Ibam SiS₂ (010)/F-43m InP (110) junction
functional: ML-r2SCAN+rVV10 with HSE06 band edges
VBO (film − the substrate): -1.56 eV

amorphous Sn65Mg24W11 oxide
functional: ML-r2SCAN+rVV10
remark: a learned potential made the glass
ΔE_form: -2.04 eV atom⁻¹

amorphous As36Sb10S54
functional: ML-r2SCAN+D3
remark: a learned potential made the glass
energy of formation per atom: -0.08 eV atom⁻¹

Be14Al7Pb2N7O17 in C2/m
functional: ML-DD-RSH-CAM
estimated band gap: 3.28 eV

hafnium(IV) oxide (HfO₂) in Pbca, F_O
functional: ML-DD-RSH-CAM
remark: further charges may be stable
charge-state transition level (+/0) referenced to the VBM: 6.36 eV

Co₂CN in Pmma
functional: ML-r2SCAN
E_form: 0.20 eV atom⁻¹

LaMg₉Ag₂ (001) surface in I4₁/amd
functional: ML-r2SCAN
vacuum work function: 3.42 eV

amorphous Ge13Sn9Te78
functional: ML-r2SCAN+rVV10
remark: a learned potential made the glass
ΔE_form: 0.05 eV atom⁻¹

Eu₄Mg₃ in R-3
functional: ML-r2SCAN
rigidity modulus: 12.6 GPa

NaBN2H6 in P21/c, neutral N vacancy, N-rich
functional: ML-r2SCAN
formation energy E_f: 2.79 eV

Ag₃AuTi₂Pd₂Te₈ in P-4
functional: ML-r2SCAN+rVV10
estimated band gap: 0.00 eV

amorphous Al₀.₈Si₀.₂Ga₁.₀₇/1L-MoSe₂ gate stack
functional: ML-r2SCAN with hybrid band edges
remark: a learned potential made the glass; this method failed a lab check
conduction band discontinuity (insulator relative to the semiconductor): 0.83 eV

R-3c NaNO₃ (10-14)/Pm-3m RbCaF₃ (110) junction
functional: ML-r2SCAN+rVV10 with HSE06 band edges
VBO (film − the substrate): 1.43 eV

Sr2In3Ga in Cm, neutral In vacancy, In-rich
functional: ML-r2SCAN
formation energy E_f: 1.09 eV

amorphous Ta-Sc-O (cation ratio Ta:Sc = 55:45)
functional: ML-r2SCAN+rVV10
remark: a learned potential made the glass
ΔE_form: -3.36 eV atom⁻¹

CuAg3Sn2Mo3 in C2/m
functional: ML-r2SCAN
E_form: 0.13 eV atom⁻¹